Rough figures, taken from calculations and perturbed at random

approximate hybrid DFT (HSE06) gives a Zn dopant on an Al site adjacent to a C dopant on an Al site in corundum (aluminum oxide) (remark: C_Al–Zn_Al(-3) has rearranged away from the named sites; the host may rearrange around C_Al–Zn_Al(-3)) a transition level below conduction band (-2/-3) of 1.51 eV. approximate hybrid DFT (HSE06) predicts that Zr on Si's site next to interstitial O in α-quartz SiO2 (space group P3221) has a transition level below conduction band (-1/-2) of 3.79 eV.